Neural-network predictions for known or invented materials

With ML-hybrid DFT (HSE06), we obtain for Na2Ag3ReO6 [C2/m] a formation energy of -1.05 eV/atom.

Calculations on Y2Re3Cu [R-3m] with ML-revTPSS yield a formation energy of -0.09 eV/atom.